Machine-learning estimates, not calculations

surrogate r2SCAN+rVV10 run on orthorhombic NiGe(001) on a cementite-type Cr3C(010) substrate finished: work of separation W_sep = 4.24 J/m²